# Approximate values from a learned model for materials that may not exist (not first-principles results)

ErGa3 on c-BN(110) by ML-r2SCAN with HSE06 band edges (remark: this method failed a lab check; 4f levels left out) => electron barrier 2.41 eV
Fm-3m CaF2(111) on C2/c MgGeO3(110) by ML-r2SCAN+rVV10 (remark: this method failed a lab check) => work of separation 0.84 J/m²
tetragonal Bi2Se8TeY4 (space group I4_1/a, tetragonal), Va_{Bi}, in the growth that favours it most by ML-r2SCAN+rVV10 with HSE06 band edges (remark: further charges may be stable) => formation energy with Fermi level in mid gap 1.20 eV
amorphous TaNbBiOx (Ta:Nb:Bi = 40:34:26) by ML-r2SCAN+rVV10 (remark: a learned potential made the glass) => formation energy -2.64 eV/atom
tetragonal AgGaHg2S4 (space group I-42m, tetragonal) by ML-HSE06 hybrid DFT => electronic permittivity 6.87
Ta2C(01−12)/NiAl(110) interface by ML-r2SCAN+rVV10 (remark: this method failed a lab check) => work of separation 3.28 J/m²
amorphous SiScTaOx (Si:Sc:Ta = 74:23:3) by ML-r2SCAN meta-GGA (remark: a learned potential made the glass) => estimated gap with tail states 4.34 eV
Y2MnS4 (space group Fd-3m) by ML-r2SCAN+rVV10 and PBEsol+U => static permittivity 13.2
amorphous SiAlHfOx (Si:Al:Hf = 45:29:26) by ML-r2SCAN+rVV10 (remark: a learned potential made the glass) => density 4.33 g/cm³
V3Si–H-terminated diamond(111) interface by ML-r2SCAN with HSE06 band edges (remark: this method failed a lab check) => electron barrier 4.75 eV
triclinic C16H13NO6W (space group P-1, triclinic) by ML-HSE06 hybrid DFT (remark: without LO-TO splitting) => top optical phonon 3240 cm-1
tetragonal Sb5ThY4(001) (space group I4/m, tetragonal) by ML-r2SCAN meta-GGA => work function 3.64 eV
R-3c Ba3W2O9(11-20) on P63/mmc WS2(0001) by ML-r2SCAN+rVV10 (remark: this method failed a lab check) => work of separation 0.33 J/m²
triclinic La5MnO16Os3 (space group P-1, triclinic) by ML-HSE06 hybrid DFT => estimated band gap 1.52 eV
orthorhombic GeMnSc (space group Pnma, orthorhombic) by ML-r2SCAN meta-GGA => shear modulus 63 GPa
monoclinic Al3MgN5Si (space group P2_1, monoclinic) by ML-r2SCAN meta-GGA => electronic permittivity by r2SCAN 4.20
tetragonal K2HgO2(001)/TiO2(100) [P4_2/mnm] interface by ML-r2SCAN+rVV10 (remark: this method failed a lab check) => work of separation 0.32 J/m²
Ia-3 Y2O3(110) on Cmce KO(010) by ML-r2SCAN+rVV10 with HSE06 band edges => valence offset (film less substrate) -1.14 eV
P63mc GaN(0001)A on Pm-3m K3OI(100) by ML-r2SCAN+rVV10 with HSE06 band edges => valence offset (film less substrate) 0.02 eV
trigonal O14Ta5Tl3 (space group P31m, trigonal) by ML-r2SCAN meta-GGA => bulk modulus 128 GPa
tetragonal ZrS(001)/α-W(110) interface by ML-r2SCAN+rVV10 (remark: this method failed a lab check) => work of separation 2.39 J/m²
monoclinic Ag2Au15NbV2(10-1) (space group C2/m, monoclinic) by ML-r2SCAN meta-GGA => surface energy 1.09 J/m2
trigonal BiO6Pt2(10-11) (space group P-31m, trigonal) by ML-r2SCAN meta-GGA => work function 6.14 eV
crystalline Zr3MoCd4/ZrO2 by ML-r2SCAN meta-GGA (remark: a learned potential made the glass; this method failed a lab check) => effective work function 3.68 eV
GaN–N0.6Hf0.4O2.3 interface by ML-r2SCAN with hybrid band edges (remark: a learned potential made the glass; this method failed a lab check) => electron barrier 2.02 eV
orthorhombic Cu2Sc2Si2Te11Y2 (space group Pna2_1, orthorhombic) by ML-r2SCAN+rVV10 => hole mass 0.84 m_e
TlPuAsO6 (space group C2) by ML-r2SCAN meta-GGA => estimated band gap 1.16 eV
triclinic Nd4O7Pt(114) (space group P-1, triclinic), from the bulk band edges by ML-r2SCAN meta-GGA (remark: 4f levels left out) => ionization energy 4.60 eV
tetragonal As2SiZn (space group I-42d, tetragonal), P_{Si} by ML-DD-RSH-CAM (remark: further charges may be stable) => transition level above valence band (+1/0) 1.35 eV
monolayer MoSi2N4 in contact with ZrSiS by ML-r2SCAN+rVV10 with HSE06 band edges (remark: this method failed a lab check) => electron barrier 1.26 eV
tetragonal As4GeSiZn2(001) (space group I-42m, tetragonal) by ML-r2SCAN+rVV10 => surface energy 0.90 J/m2
NpRh2Si2 (space group I4/mmm) by ML-r2SCAN meta-GGA => plasma frequency 2.99 eV